Estimated by a model fitted to DFT

Task: estimate the ML-estimated r2SCAN+rVV10 result for R-3 CrCl3(0001) on P212121 GeF2(101).
Answer: work of separation 0.2 J/m²

Q: What does ML-estimated r2SCAN+rVV10 give for γ-Ni (110) with a hexagonal Pt2Si3 (0001) overlayer?
A: The work of separation is 4.4 J/m².

Q: What does ML-estimated r2SCAN+rVV10 give for NiAs-type RhTe (10-11) with a 413 MAX phase AlTi4N3 (0001) overlayer?
A: The work of separation is 3.9 J/m².

Q: What does ML-estimated r2SCAN+rVV10 give for tetragonal RuIn3 (001) with a hexagonal Pt2Ge (10-11) overlayer (remark: this method failed a lab check: work of separation)?
A: The work of separation is 2.5 J/m².

Task: estimate the ML-estimated r2SCAN+rVV10 result for orthorhombic K2PtS2 (011) with a Cu3Au-type NbIr3 (110) overlayer (remark: this method failed a lab check: work of separation).
Answer: work of separation 1.3 J/m²

Q: What does ML-estimated r2SCAN+rVV10 give for rhombohedral Al2O3 (01-12) with an ε-ZnO2H2 (101) overlayer?
A: The work of separation is 1.4 J/m².

Q: What does ML-estimated r2SCAN+rVV10 give for Pm-3m LaAlO3(110) on I41/amd TiO2(112)?
A: The work of separation is 2 J/m².

Q: What does ML-estimated r2SCAN+rVV10 give for orthorhombic Pb3O4 (100) with a hexagonal NbSi2 (10-10) overlayer (remark: this method failed a lab check: work of separation)?
A: The work of separation is 2.9 J/m².